{"formula": "tetragonal Pt3 Rh1 Ru3 W1", "sg": "#93", "xc": "ML-r²SCAN, quasi-harmonic to first order", "average linear CTE at 300 K (r2SCAN) [×10⁻⁶ K⁻¹]": 7.7}
{"formula": "tetragonal In3 Pt4 Rh6 Sc7", "sg": "#83", "xc": "ML-r²SCAN, quasi-harmonic to first order", "average linear CTE at 300 K (r2SCAN) [×10⁻⁶ K⁻¹]": 10.3}
{"formula": "orthorhombic B4 Co2 Ru1", "sg": "#71", "xc": "ML-r²SCAN, quasi-harmonic to first order", "average linear CTE at 300 K (r2SCAN) [×10⁻⁶ K⁻¹]": 6.9}
{"formula": "tetragonal Co2 Hf2 Sb1 Te1", "sg": "#115", "xc": "ML-r²SCAN, quasi-harmonic to first order", "average linear CTE at 300 K (r2SCAN) [×10⁻⁶ K⁻¹]": 8.6}
{"formula": "Ba2TiO4", "sg": "I4/mmm", "xc": "ML-r²SCAN, quasi-harmonic to first order", "average linear CTE at 300 K (r2SCAN) [×10⁻⁶ K⁻¹]": 12.0}
{"formula": "tetragonal B1 Ba1 Fe1 Ga2 Ge6", "sg": "#119", "xc": "ML-r2SCAN", "direction-averaged coefficient of linear thermal expansion (CLTE) at 300 K [×10⁻⁶ K⁻¹]": 11.3}
{"formula": "Zr2NbZn", "sg": "Cmcm", "xc": "ML-r²SCAN, quasi-harmonic to first order", "average linear CTE at 300 K (r2SCAN) [×10⁻⁶ K⁻¹]": 8.6}
{"formula": "orthorhombic O8 Pa1 Sb2 Ta1", "sg": "#74", "xc": "ML-r²SCAN, quasi-harmonic to first order", "average linear CTE at 300 K (r2SCAN) [×10⁻⁶ K⁻¹]": 5.6}
{"formula": "tetragonal Cu3 S4 Sb1", "sg": "#121", "xc": "ML-r2SCAN", "direction-averaged coefficient of linear thermal expansion (CLTE) at 300 K [×10⁻⁶ K⁻¹]": 11.9}
{"formula": "trigonal Hg1 S3 Te1", "sg": "#144", "xc": "ML-r²SCAN+rVV10", "direction-averaged coefficient of linear thermal expansion (CLTE) at 300 K [×10⁻⁶ K⁻¹]": 17.5}
{"formula": "orthorhombic Au20 O3 Pt4 Sr21", "sg": "#65", "xc": "ML-r²SCAN, quasi-harmonic to first order", "average linear CTE at 300 K (r2SCAN) [×10⁻⁶ K⁻¹]": 16.3}
{"formula": "CuAu6Sn", "sg": "C2/m", "xc": "ML-r²SCAN, quasi-harmonic to first order", "average linear CTE at 300 K (r2SCAN) [×10⁻⁶ K⁻¹]": 20.2}
{"formula": "orthorhombic Ge3 Rh2 Ru1 Sc3", "sg": "#38", "xc": "ML-r²SCAN, quasi-harmonic to first order", "average linear CTE at 300 K (r2SCAN) [×10⁻⁶ K⁻¹]": 9.6}
{"formula": "orthorhombic B4 La2 Pt1 Rh4", "sg": "#69", "xc": "ML-r²SCAN, quasi-harmonic to first order", "average linear CTE at 300 K (r2SCAN) [×10⁻⁶ K⁻¹]": 7.9}
{"formula": "triclinic Al4 Cs1 S6 Te1 Tl1", "sg": "#2", "xc": "ML-r2SCAN", "direction-averaged coefficient of linear thermal expansion (CLTE) at 300 K [×10⁻⁶ K⁻¹]": 21.0}
{"formula": "monoclinic Cu2 Ge13 Li3 Rh6", "sg": "#12", "xc": "ML-r²SCAN, quasi-harmonic to first order", "average linear CTE at 300 K (r2SCAN) [×10⁻⁶ K⁻¹]": 13.1}
{"formula": "hexagonal Hf1 Mn1 Si1", "sg": "#189", "xc": "ML-r²SCAN, quasi-harmonic to first order", "average linear CTE at 300 K (r2SCAN) [×10⁻⁶ K⁻¹]": 8.6}
{"formula": "tetragonal Ca2SiO4 (C2S)", "sg": "#122", "xc": "ML-r²SCAN, quasi-harmonic to first order", "average linear CTE at 300 K (r2SCAN) [×10⁻⁶ K⁻¹]": 4.0}
{"formula": "orthorhombic Ca1 Hf3 N8 Ta1 Ti3", "sg": "#63", "xc": "ML-r²SCAN, quasi-harmonic to first order", "average linear CTE at 300 K (r2SCAN) [×10⁻⁶ K⁻¹]": 7.1}
{"formula": "FeAlTeO6", "sg": "P-1", "xc": "ML-r²SCAN, quasi-harmonic to first order", "average linear CTE at 300 K (r2SCAN) [×10⁻⁶ K⁻¹]": 5.8}
{"formula": "hexagonal VSe (vanadium monoselenide)", "sg": "#187", "xc": "ML-r²SCAN, quasi-harmonic to first order", "average linear CTE at 300 K (r2SCAN) [×10⁻⁶ K⁻¹]": 12.2}
{"formula": "cubic Cu1 Ir2 S4", "sg": "#227", "xc": "ML-r2SCAN", "direction-averaged coefficient of linear thermal expansion (CLTE) at 300 K [×10⁻⁶ K⁻¹]": 7.7}
{"formula": "rhombohedral B6 Fe1 Ni12", "sg": "#166", "xc": "ML-r²SCAN, quasi-harmonic to first order", "average linear CTE at 300 K (r2SCAN) [×10⁻⁶ K⁻¹]": 9.8}
{"formula": "hexagonal Fe21 Ga7 Ge9", "sg": "#174", "xc": "ML-r2SCAN", "direction-averaged coefficient of linear thermal expansion (CLTE) at 300 K [×10⁻⁶ K⁻¹]": 13.4}
{"formula": "triclinic Na1 O6 Si2 Ti1", "sg": "#2", "xc": "ML-r²SCAN, quasi-harmonic to first order", "average linear CTE at 300 K (r2SCAN) [×10⁻⁶ K⁻¹]": 8.4}
{"formula": "tetragonal B1 Ge6 Si1", "sg": "#139", "xc": "ML-r²SCAN+rVV10, quasi-harmonic to first order", "average linear CTE at 300 K (r2SCAN) [×10⁻⁶ K⁻¹]": 5.9}
{"formula": "monoclinic Hf3 O5 W1", "sg": "#12", "xc": "ML-r²SCAN, quasi-harmonic to first order", "average linear CTE at 300 K (r2SCAN) [×10⁻⁶ K⁻¹]": 5.2}
{"formula": "tetragonal Bi12 O26 Pt9 Sr29", "sg": "#141", "xc": "ML-r²SCAN, quasi-harmonic to first order", "average linear CTE at 300 K (r2SCAN) [×10⁻⁶ K⁻¹]": 12.1}
{"formula": "Cr10N3O9", "sg": "P4/mmm", "xc": "ML-r2SCAN", "direction-averaged coefficient of linear thermal expansion (CLTE) at 300 K [×10⁻⁶ K⁻¹]": 6.0}
{"formula": "monoclinic Al5 Bi3 Lu2 Mg5 O20", "sg": "#6", "xc": "ML-r²SCAN, quasi-harmonic to first order", "average linear CTE at 300 K (r2SCAN) [×10⁻⁶ K⁻¹]": 7.3}
{"formula": "rhombohedral C3 N4 P8", "sg": "#166", "xc": "ML-r2SCAN", "direction-averaged coefficient of linear thermal expansion (CLTE) at 300 K [×10⁻⁶ K⁻¹]": 5.7}
{"formula": "cubic Mg1 N1 Zr3", "sg": "#221", "xc": "ML-r2SCAN", "direction-averaged coefficient of linear thermal expansion (CLTE) at 300 K [×10⁻⁶ K⁻¹]": 6.5}